Q: What does ML-r2SCAN give for Li3Ga2AlSe6 [#82]?
A: The effective mass of a hole (m*h) is 1.02 m₀.

Q: What does ML-r2SCAN+rVV10 give for amorphous Si74Ti18Co8 oxynitride with 50% N (remark: a learned potential made the glass)?
A: The Young's modulus E is 149 GPa.

Task: estimate the ML-r2SCAN, quasi-harmonic to first order result for boron arsenate [#65].
Answer: average linear CTE at 300 K (r2SCAN) 6.3 ppm/K

Q: What does ML-r2SCAN+rVV10 with HSE06 band edges give for ZnSnP2(100) deposited on BP(100)?
A: The valence band offset Ev(film) − Ev(substrate) is 0.14 eV.

Task: estimate the ML-r2SCAN+rVV10 result for amorphous 61.1SiO2·29.9La2O3·9Al2O3 (remark: a learned potential made the glass).
Answer: Young's modulus E 79 GPa

Q: What does ML-r2SCAN with HSE06's shift give for amorphous 66Ga2O3·34Al2O3 (remark: a learned potential made the glass; this method failed a lab check)?
A: The estimated optical band gap (Tauc) is 3.77 eV.

Task: estimate the ML-r2SCAN result for MgZnGaSiPd4 [#121].
Answer: Drude plasma frequency 6.28 eV

Task: estimate the ML-r2SCAN+rVV10 result for a (31-1)-oriented Dy6MgSe4 surface [#12].
Answer: surface energy γ 0.85 J m⁻²

Task: estimate the ML-r2SCAN result for Na2Ca2Mg2InBiS8 [#7].
Answer: optical dielectric constant 5.37

Q: What does ML-r2SCAN+rVV10 give for IrTe2/1L MoSe2?
A: The work of adhesion W_adh for rigid separation is 0.32 J m⁻².

Q: What does ML-r2SCAN+rVV10 with HSE06 band edges give for the NiSb2(110)/ZnAl2O4(110) interface (remark: this method failed a lab check)?
A: The electron Schottky barrier is 2.51 eV.

Task: estimate the ML-r2SCAN+rVV10 with HSE06 band edges result for SrGa4O7(100) deposited on ThCl4(100).
Answer: valence band offset Ev(film) − Ev(substrate) 0.15 eV